A fitted model's guesses.

When ordered SrTe₀.₂₅Se₀.₅S₀.₂₅ in #74 is calculated with ML-r²SCAN+rVV10 and r²SCAN, the Eb (electron polaron) is 47 meV. We ran ML-r²SCAN on Ta2O5(CO2) in P21/c and found that its Eb (electron polaron) is 236 meV. When Sm₂S₃ in #62 is calculated with ML-r²SCAN, the Eb (electron polaron) is 38 meV. We ran ML-r²SCAN+rVV10 and r²SCAN on TlAg2ICl2 in P21/m and found that its Eb (electron polaron) is 42 meV. When ordered K₁.₅Na₀.₅Se in #72 is calculated with ML-r²SCAN, the Eb (electron polaron) is 47 meV. When Ag₂GeS₃ in #9 is calculated with ML-r²SCAN, the Eb (electron polaron) is 10 meV. When Mg₂SnS₃ in #9 is calculated with ML-r²SCAN, the Eb (electron polaron) is 55 meV. When Ga3SbAs2S12 in P4/nmm is calculated with ML-r²SCAN, the Eb (electron polaron) is 42 meV. When ordered Cs₀.₅K₀.₅InCl₄ in #9 is calculated with ML-r²SCAN+rVV10 and r²SCAN, the Eb (electron polaron) is 86 meV. We ran ML-r²SCAN+rVV10 and r²SCAN on BaSrS2 in P63/mmc and found that its Eb (electron polaron) is 70 meV. When WO(V₂O₇) in #12 is calculated with ML-r²SCAN+rVV10 and r²SCAN, the Eb (electron polaron) is 174 meV. We ran ML-r²SCAN+rVV10 and r²SCAN on NaH in #225 and found that its Eb (electron polaron) is 192 meV. We ran ML-r²SCAN+rVV10 and r²SCAN on RbAg₂PS₄ in #62 and found that its Eb (electron polaron) is 31 meV. We ran ML-r²SCAN on Cu2MgSiTe2Se2 in Fmm2 and found that its Eb (electron polaron) is 8 meV. We ran ML-r²SCAN+rVV10 and r²SCAN on Sc₂TeS₂ in #71 and found that its Eb (electron polaron) is 39 meV. When CsAg in #221 is calculated with ML-r²SCAN, the Eb (electron polaron) is 16 meV.